Estimates, from a fitted model

Columns: ML-estimated room-temperature resistivity [μΩ·cm]; ML-estimated Debye temperature θ_D [kelvin]; ML-estimated rigidity modulus [gigapascals]; ML-estimated heat of formation [eV/at.]
As₅Ho₃Sb₂ | 101 234 36 -0.92
B₃YbZn | 59 485 90 -0.46
CoSiYb | 85 299 51 -0.67
YSiPt | 56 303 65 -1.22
BiNbYb | 147 163 31 -0.51
CeNi₀.₈Rh₀.₂Ga₄ | 45.8 301 49 -0.59
B₁₂Ti | 22.8 1082 200 -0.23
B₄Co₁₀Cu₇Ge₃ | 46.1 406 75 -0.15
HfLaSb₃ | 75 212 35 -0.92
GdAl₁.₀₆Si₀.₉₄ | 65 393 60 -0.67
BiCrPd | 126 179 23 -0.22
PrPt3Ir | 57 239 70 -0.67
Cr₀.₉₈V₀.₀₂ | 16.2 618 120 0.06
Rh₀.₆₅In₂.₃₅ (I4/mcm) | 105 218 38 -0.32
Cu₂LuPt₃Si₂ | 69 270 63 -0.77
As₈Ca₃In₂Ni₆ | 57 260 35 -0.58
Ga₃IrLu₂ | 70 276 62 -0.80
LaHf₀.₂Nb₀.₈Ge₃ | 114 324 65 -0.71
Rh₁.₁Tl₁.₉ | 72 174 31 -0.06
CMn₃Mo₃ | 147 438 100 -0.13
CoLaPSe | 218 315 44 -1.37
K₀.₁₉Tl₀.₇₆Ni₁.₈₆Se₂ (I4/mmm) | 128 175 18 -0.36
Mg₃Zr | 16.7 385 34 -0.06
CaCoGe | 52 318 38 -0.47
Ti3Ge | 95 375 62 -0.48
In₅NdNi (Cmcm) | 19.3 238 34 -0.42
CaLiP₂Pd₂ | 36.1 302 41 -0.89
Fe₇Si₃ | 84 564 110 -0.28
In₂Lu | 36.6 195 30 -0.49
ErFe₂IrSi₂ | 192 399 90 -0.72
Ni1.68Fe1.27Os0.06P0.99 | 170 394 71 -0.44
La₇Pt₃ | 221 161 16 -0.80